Task: estimate the ML-r²SCAN+rVV10 result for orthorhombic BaYAgPo$_3$ in Cmcm (300 K).
Answer: phonon thermal conductivity (κ$_{ph}$) 1.0 W/(m K)

Q: What does ML-r²SCAN+rVV10 give for orthorhombic Ba$_2$CaTeSe$_2$ in Pnma (300 K)?
A: The phonon thermal conductivity (κ$_{ph}$) is 1.9 W/(m K).

Q: What does ML-r²SCAN+U give for cubic Pb$_2$MnZrO$_6$ in Fm$\bar{3}$m (300 K)?
A: The phonon thermal conductivity (κ$_{ph}$) is 2.2 W/(m K).

Q: What does ML-r²SCAN give for SrSbPO6 in P312 (at 300 K)?
A: The phonon thermal conductivity (κ$_{ph}$) is 9 W/(m K).

Q: What does ML-r²SCAN give for monoclinic Mg$_2$NiO$_3$ in Cc (300 K)?
A: The phonon thermal conductivity (κ$_{ph}$) is 29 W/(m K).

Q: What does ML-r²SCAN give for Ta2IrPtGaGe in R3m (at 300 K)?
A: The phonon thermal conductivity (κ$_{ph}$) is 21 W/(m K).

Q: What does ML-r²SCAN give for hexagonal Cd(OH)Cl in P6$_3$mc (300 K)?
A: The phonon thermal conductivity (κ$_{ph}$) is 2.6 W/(m K).

Q: What does ML-r²SCAN give for orthorhombic Mg$_2$Ta$_2$O$_7$ in Imma (300 K)?
A: The phonon thermal conductivity (κ$_{ph}$) is 2.7 W/(m K).